# Approximate values from a learned model for materials that may not exist

We ran ML-r2SCAN+D3 on amorphous As32S11Ge13Se44 (remark: a learned potential made the glass) and found that its formation energy is -0.08 eV/atom.
We ran ML-PBE0 on ordered Cs0.5Li0.5I [P3121, #152] and found that its estimated band gap is 5.57 eV.
We ran ML-r2SCAN with HSE06 band edges on an Ir/AlGaSb2(110) Schottky contact (remark: this method failed a lab check) and found that its electron barrier is 0.41 eV.
We ran ML-r2SCAN with hybrid band edges on an a-Si0.8Ba0.2O1.8/1L WS2 stack (remark: a learned potential made the glass; this method failed a lab check) and found that its electron barrier is 2.55 eV.